{"compound": "cubic Na2S (disodium sulfide)", "space_group": "Fm-3m", "method": "ML-r2SCAN+rVV10 and r2SCAN", "effective longitudinal optical phonon frequency [meV]": 37.6}
{"compound": "rhombohedral Ba2SeO", "space_group": "R-3m", "method": "ML-r2SCAN+rVV10 and r2SCAN", "effective longitudinal optical phonon frequency [meV]": 31.9}
{"compound": "orthorhombic CuDySrSe3", "space_group": "Pnma", "method": "ML-r2SCAN+rVV10 and r2SCAN", "effective longitudinal optical phonon frequency [meV]": 23.8}
{"compound": "orthorhombic MnCu2SiTe2S2", "space_group": "Fmm2", "method": "ML-r2SCAN", "effective longitudinal optical phonon frequency [meV]": 29.8}
{"compound": "monoclinic Ba2SiSb6", "space_group": "C2/c", "method": "ML-r2SCAN+rVV10 and r2SCAN", "effective longitudinal optical phonon frequency [meV]": 13.6}
{"compound": "rhombohedral RbBTe3", "space_group": "R3", "method": "ML-r2SCAN", "effective longitudinal optical phonon frequency [meV]": 12.0}
{"compound": "tetragonal Be2La2GeO7", "space_group": "P-421m", "method": "ML-r2SCAN", "effective longitudinal optical phonon frequency [meV]": 67.8}
{"compound": "orthorhombic PbBaSi2O6", "space_group": "Cmcm", "method": "ML-r2SCAN", "effective longitudinal optical phonon frequency [meV]": 45.7}
{"compound": "rhombohedral Na3Rh(NO2)6 (sodium hexanitritorhodate(III))", "space_group": "R-3m", "method": "ML-r2SCAN", "effective longitudinal optical phonon frequency [meV]": 38.3}
{"compound": "tetragonal Sc2VO8As", "space_group": "I-4m2", "method": "ML-r2SCAN", "effective longitudinal optical phonon frequency [meV]": 69.5}
{"compound": "tetragonal AgYTe2", "space_group": "P-421m", "method": "ML-r2SCAN", "effective longitudinal optical phonon frequency [meV]": 21.2}
{"compound": "C4H3ClO4", "space_group": "P21/c", "method": "ML-r2SCAN", "effective longitudinal optical phonon frequency [meV]": 60.3}